Properties predicted by machine learning (not calculations):

At the ML-HSE06 + spin-orbit coupling level, the junction between Al0.3125In0.6875Sb and Al0.1875In0.8125Sb, strained to InP0.1875Sb0.8125 (001) (remark: this method failed a lab check) shows a CBO (In0.8125Al0.1875Sb − In0.6875Al0.3125Sb) of -0.1 eV.